{"formula": "junction between AgTaO₃ and BaSnO₃ on PbHfO₃(001)", "xc": "an ML model of a dielectric-dependent hybrid+SOC", "remark": "this method failed a lab check", "ΔEc (BaSnO₃ relative to AgTaO₃) [eV]": -0.98}
{"formula": "NaNb0.5Sb0.5O3/Sr0.5Pb0.5Hf0.5Ti0.5O3 on BiIn0.75Lu0.25O3(001)", "xc": "an ML model of a dielectric-dependent hybrid+SOC", "remark": "this method failed a lab check", "ΔEc (Sr₀.₅Pb₀.₅Hf₀.₅Ti₀.₅O₃ relative to NaNb₀.₅Sb₀.₅O₃) [eV]": 0.49}